ML estimates

ScPd2Ga on β-Ga2O3(100) was studied in ML-r2SCAN with HSE06 band edges (remark: this method failed a lab check), where its Schottky barrier Φn equals 0.10 eV.
amorphous Zr13Te51S36 was studied in ML-r2SCAN with HSE06's shift (remark: a learned potential made the glass; this method failed a lab check), where its predicted Tauc optical gap equals 0.78 eV.
Within ML-r2SCAN+D4, monoclinic AlBa3N5W(10-1) surface [P2_1/c, no. 14] is found to have a γ_surf of 0.75 J/m².
hexagonal Ca3Fe3Mg2 [P6_3/mcm, no. 193] was studied in ML-r²SCAN, where its formation energy from the elements equals 0.19 eV atom⁻¹.